Surrogate-model predictions

crystal, method, work of separation W_sep [J/m2]
zinc-blende BeTe(111)B covered by hexagonal SrIn2P2(0001), ML-predicted r²SCAN+rVV10, 0.88